{"formula": "fcc Au(111) contact on tetragonal BPO4(100)", "xc": "ML-r²SCAN+rVV10 with HSE06 band edges", "remark": "this method failed a lab check", "E_c − E_F at the interface [eV]": 2.35}
{"formula": "Mg4 Rh5 Y1", "sg": "P4/mmm, No. 123", "xc": "ML-r²SCAN", "ħω_p [eV]": 5.83}
{"formula": "CsMn4NCl6", "sg": "Pm", "xc": "ML-HSE06", "estimated bandgap energy [eV]": 3.70}
{"formula": "fcc Cu(100) contact on half-Heusler TaRuSb(110)", "xc": "ML-r²SCAN+rVV10 with HSE06 band edges", "remark": "this method failed a lab check", "E_c − E_F at the interface [eV]": 0.62}
{"formula": "Sb19Se58S23 glass", "xc": "ML-HSE06", "remark": "a learned potential made the glass", "estimated electronic gap not counting tail states [eV]": 1.70}
{"formula": "Ag2 Rh3", "sg": "I4/mmm, No. 139", "xc": "ML-r²SCAN", "ħω_p [eV]": 5.47}
{"formula": "ZrRuSi contact on Si(110), with Hf segregation", "xc": "ML-r²SCAN", "interface energy E_int [J/m^2]": 0.48}
{"formula": "AgInSe2 (AISe)", "sg": "I-42d, No. 122", "case": "antisite Se on the In sublattice (Se_In)", "xc": "ML-r²SCAN+rVV10 with HSE06 band edges", "remark": "further charges may be stable", "transition level ε(0/-) measured from the VBM [eV]": 0.67}
{"formula": "Ca1 O5 Ti1 Zr1", "sg": "Pbca, No. 61", "xc": "ML-r²SCAN", "electron effective mass [mₑ]": 2.03}
{"formula": "Al1 Cu2 Pt1", "sg": "P-62m, No. 189", "xc": "ML-r²SCAN", "estimated bandgap energy [eV]": 0.00}
{"formula": "Hf2 N3 Nb1 Sn1", "sg": "P4/mmm, No. 123", "xc": "ML-r²SCAN", "direction-averaged coefficient of linear thermal expansion (CLTE) at 300 K [10⁻⁶/K]": 8.2}
{"formula": "amorphous Si70Ga30 oxide", "xc": "ML-r²SCAN", "remark": "a learned potential made the glass", "static k value": 5.14}
{"formula": "Cs5 I1 Se2", "sg": "I4/mcm, No. 140", "xc": "ML-r²SCAN", "estimated bandgap energy [eV]": 1.99}
{"formula": "SrAg2InF8", "sg": "P2/m", "xc": "ML-HSE06", "estimated bandgap energy [eV]": 0.20}
{"formula": "SrHfO3/Ba0.5Pb0.5Hf0.25Ti0.75O3 heterostructure, strained to NaSbO3 (001)", "xc": "an ML model of a dielectric-dependent hybrid + spin-orbit coupling", "remark": "this method failed a lab check", "band offset VBM(SrHfO3) − VBM(Ba0.5Pb0.5Hf0.25Ti0.75O3) [eV]": -1.27}
{"formula": "Ga6 Si2 Zn1", "sg": "C2/m, No. 12", "xc": "ML-r²SCAN", "electron-phonon resistivity at 300 K [μΩ cm]": 17.9}
{"formula": "amorphous SiO2/HfO2 interface modified by an oxide layer of 75 at.% Li and 25 at.% Ca on a cation basis", "xc": "ML-r²SCAN", "remark": "a learned potential made the glass; this method failed a lab check; the HfO2 is largely crystalline", "V_t shift [V]": -0.852}
{"formula": "MgTcO3", "sg": "C2/c", "xc": "ML-r²SCAN+U", "G [GPa]": 78}
{"formula": "Bi1 Cl4 Rb1", "sg": "Pnna, No. 52", "xc": "ML-HSE06", "formation energy per atom [eV/atom]": -1.46}
{"formula": "I1 Ni2", "sg": "P-6, No. 174", "xc": "ML-r²SCAN", "ħω_p [eV]": 2.87}
{"formula": "Al1 O6 Pr1 Te1", "sg": "P-31c, No. 163", "case": "(10-11) surface, from the bulk band edges", "xc": "ML-HSE06", "remark": "4f levels left out", "ionization potential [eV]": 7.95}
{"formula": "amorphous Ge7Sb19S50Se24", "xc": "ML-r²SCAN+D3", "remark": "a learned potential made the glass", "estimated electronic gap not counting tail states [eV]": 1.55}
{"formula": "ordered Ti0.75Zr0.25O2", "sg": "P-1, No. 2", "case": "vacant O site (Va_O)", "xc": "ML-HSE06", "remark": "further charges may be stable", "transition level ε(+/0) measured from the VBM [eV]": 3.77}
{"formula": "Y3Au2 contact on ZnSe(110)", "xc": "ML-r²SCAN with HSE06 band edges", "remark": "this method failed a lab check", "E_c − E_F at the interface [eV]": 0.39}
{"formula": "Ag1 As2 Ga1 Rb2", "sg": "Ibam, No. 72", "xc": "ML-r²SCAN+rVV10", "compression modulus [GPa]": 30.4}
{"formula": "B1 F6 In1 Sr1", "sg": "C2, No. 5", "xc": "ML-r²SCAN+rVV10", "formation energy per atom [eV/atom]": -3.20}
{"formula": "ordered Hg0.5Cd0.5O", "sg": "R-3m, No. 166", "case": "La at the Hg position (La_Hg)", "xc": "ML-HSE06", "remark": "further charges may be stable", "transition level ε(+/0) measured from the VBM [eV]": 1.67}
{"formula": "Lu2 O5 Zr1", "sg": "R3, No. 146", "xc": "ML-r²SCAN", "compression modulus [GPa]": 165}
{"formula": "orthorhombic Y3Ge4(001) on top of cubic MgS(100)", "xc": "ML-r²SCAN+rVV10", "remark": "this method failed a lab check", "separation work [J/m^2]": 0.78}
{"formula": "TiNiBiAsO7", "sg": "C2", "xc": "ML-r²SCAN", "compression modulus [GPa]": 150}
{"formula": "Zr5Te4 contact on ZnSe(001)", "xc": "ML-r²SCAN", "interface energy E_int [J/m^2]": -0.13}
{"formula": "F9 K3 Na2 Pu1", "sg": "P-3m1, No. 164", "xc": "ML-HSE06", "estimated bandgap energy [eV]": 3.74}